Approximate values from a learned model for materials that may not exist (not calculations):

Cs10K2Si4Te5Se (P-1) was studied in ML-DFT (r2SCAN), where its conduction-band effective mass equals 1.02 mₑ.